Learned estimates of DFT results for possibly hypothetical materials (not calculations):

C$_6$Mn$_2$N$_4$Na$_2$O$_2$Se$_9$ [C2, #5] by ML-HSE06+D3 => ΔH$_f$ -0.25 eV per atom
Al$_9$La$_4$O$_{30}$Si$_4$ [C2/m, #12] by ML-r2SCAN+U => ΔH$_f$ -3.24 eV per atom
Cu$_3$Zn$_9$Zr [I4/mmm, #139] by ML-r2SCAN meta-GGA => ΔH$_f$ -0.17 eV per atom
C$_7$H$_6$N$_4$Zn [C2/c, #15] by ML-r2SCAN+rVV10 => ΔH$_f$ 0.02 eV per atom
NiO$_6$PoSr [P312, #149] by ML-r2SCAN meta-GGA => ΔH$_f$ -1.35 eV per atom
MgO$_9$Ru$_2$Sr$_3$ [P$\bar{3}$m1, #164] by ML-r2SCAN meta-GGA => ΔH$_f$ -2.35 eV per atom
CNb$_2$ScTa [Pm, #6] by ML-r2SCAN meta-GGA => ΔH$_f$ -0.32 eV per atom
Cu$_3$K$_5$O$_{12}$Rh$_4$ [P$\bar{6}$2m, #189] by ML-HSEsol => ΔH$_f$ -1.12 eV per atom
Mg3La2 [I4/mmm] by ML-r2SCAN+rVV10 => ΔH$_f$ -0.08 eV per atom
BaO$_6$SrTeZn [F$\bar{4}$3m, #216] by ML-r2SCAN meta-GGA => ΔH$_f$ -2.19 eV per atom
Ge$_4$PtRh$_2$ [P6$_3$22, #182] by ML-r2SCAN meta-GGA => ΔH$_f$ -0.39 eV per atom
CrNbO$_4$ [Pbcn, #60] by ML-r2SCAN meta-GGA => ΔH$_f$ -2.74 eV per atom